# Learned estimates of DFT results (not simulated directly)

When ScZn in contact with Ge(100) is calculated with ML-r2SCAN, the interface energy is -0.55 J/m².
We ran ML-HSE06 + SOC on In0.25Ga0.75As0.3125Sb0.6875/In0.625Al0.375As0.5625Sb0.4375 on Al0.25Ga0.75Sb(110) (remark: this method failed a lab check) and found that its hole barrier from the first layer into the second is 0.33 eV.
We ran ML-r2SCAN on gallium phosphate [Cmcm, orthorhombic] (absolute temperature 300 K) and found that its isotopically pure lattice thermal conductivity is 11.2 W/(m K).
We ran ML-r2SCAN on BaCa$_3$Sn$_4$N$_8$ [Pban, orthorhombic] and found that its formation energy is -0.53 eV/atom.
When Li2TlAsBr6 [R-3] is calculated with ML-r2SCAN+rVV10, the mean electron effective mass is 0.76 m_e.
When YAgGe [P6$_3$mc, hexagonal] is calculated with ML-r2SCAN, the phonon-limited resistivity at 300 K is 47 μΩ cm.
When the (211) facet of manganese aluminum [Fd-3m, cubic] is calculated with ML-r2SCAN, the adsorption energy of H by r2SCAN is -0.48 eV.
We ran ML-r2SCAN on Ga and Lu on each other's sites in Ir2LuGa [Fm-3m] (charge: 0) and found that its energy to exchange two nearby atoms is 1.73 eV.
When PdIr$_2$F$_9$ [P321, trigonal] is calculated with ML-HSE06, the estimated band gap is 0.21 eV.
We ran ML-DD-RSH-CAM on the point defect Zn$_{\mathrm{Mg}}$ in magnesium orthosilicate [Imma, orthorhombic] (remark: further charges may be stable) and found that its transition level above valence band (0/-1) is 8.14 eV.
When the (101) surface of Cu5Si2S [P42/m] is calculated with ML-r2SCAN, the work function is 4.73 eV.
We ran ML-r2SCAN on AgCuAsS$_4$ [I-4, tetragonal] (remark: without LO-TO splitting) and found that its highest zone-center phonon frequency is 383 cm-1.
We ran ML-r2SCAN with HSE06 band edges on Ge on Y's site in Y2GeO5 [Pnma] (in the growth that favours it most) (remark: further charges may be stable) and found that its formation energy with Fermi level in mid gap is 1.66 eV.
We ran ML-r2SCAN+rVV10 with HSE06 band edges on Co(0001) on thortveitite-structured Y$_2$Si$_2$O$_7$(111) and found that its electron barrier is 2.46 eV.
We ran ML-r2SCAN on strontium dissolved at low concentration in carbon [P6$_3$/mmc, hexagonal] and found that its heat of solution from its element is 7.48 eV.
When the (10-10) facet of K$_4$PbF$_6$ [R-3c, rhombohedral] is calculated with ML-r2SCAN+rVV10, the ionization energy is 5.18 eV.
We ran ML-r2SCAN+rVV10 on KCu$_4$Te$_2$S [P4/mmm, tetragonal] and found that its estimated band gap is 0.00 eV.
When Rb2Na2TeSF12 [C2/c] is calculated with ML-HSE06, the estimated band gap is 5.41 eV.
When the neutral point defect V$_{\mathrm{Co}}$ in W$_4$CoAl$_3$ [Pmm2, orthorhombic] (in the cobalt-rich limit) is calculated with ML-r2SCAN, the formation energy is 1.64 eV.
We ran ML-r2SCAN+rVV10 with HSE06 band edges on rhombohedral RbHoO$_2$(0001)/hexagonal BN(0001) (remark: 4f levels left out) and found that its valence offset (film less substrate) is 4.38 eV.
We ran ML-r2SCAN+rVV10 on the VTe$_2$/1L WSSe (Se side down) contact and found that its unrelaxed work of separation is 0.29 J/m².
We ran ML-r2SCAN on Ba$_9$Zn$_{48}$Cu$_9$Pt$_{14}$ [Immm, orthorhombic] and found that its formation energy is -0.38 eV/atom.
We ran ML-r2SCAN on the (11-22) facet of TiSn [P6$_3$/mmc, hexagonal] and found that its work function is 4.22 eV.
When ZrWMoO$_7$ [P2$_1$/m, monoclinic] is calculated with ML-r2SCAN, the plasma frequency is 1.24 eV.
When SrMnO$_2$ [Ccc2, orthorhombic] (absolute temperature 300 K) is calculated with ML-r2SCAN+U, the isotopically pure lattice thermal conductivity is 3.9 W/(m K).
We ran an ML model of the study of a defect (r2SCAN, against HSE06's band edges) on interstitial H in NaGaCr2O8 [C2/m] (remark: further charges may be stable) and found that its defect's formation energy in mid-gap, under the growth that favours it is 0.13 eV.
When the point defect H$_{\mathrm{i}}$ in Sr$_2$P$_7$I [P2$_1$3, cubic] is calculated with an ML model of the study of a defect (r2SCAN, against HSE06's band edges) (remark: further charges may be stable), the defect's formation energy in mid-gap, under the growth that favours it is 1.41 eV.
We ran ML-r2SCAN+rVV10 on a-Ga-Al-O-N (cation ratio Ga:Al = 87:13, N/(N+O) = 0.35) (remark: a learned potential made the glass) and found that its density is 5.02 g/cm³.
We ran ML-r2SCAN+rVV10 on Cr$_3$InP$_4$I$_{12}$Br$_{12}$ [Pnma, orthorhombic] and found that its formation energy is -0.50 eV/atom.
We ran ML-r2SCAN on a-Ge–Si–Sb–S (9 at.% Ge, 21 at.% Si, 23 at.% Sb and 47 at.% S) (remark: a learned potential made the glass) and found that its static dielectric constant is 11.0.
When Cs$_2$Cr$_2$UO$_9$(NO$_3$)$_2$ [P-1, triclinic] is calculated with ML-HSE06, the estimated band gap is 4.00 eV.
We ran an ML model of a dielectric-dependent hybrid + SOC on the KNbO$_3$/PbTiO$_3$ interface on La$_{0.5}$Y$_{0.5}$ScO$_3$(001) (remark: this method failed a lab check) and found that its hole barrier from the first layer into the second is -0.93 eV.